## Zn2PbO4 (R-3, rhombohedral)
ML-GGA-PBEsol results
bulk modulus: 103 GPa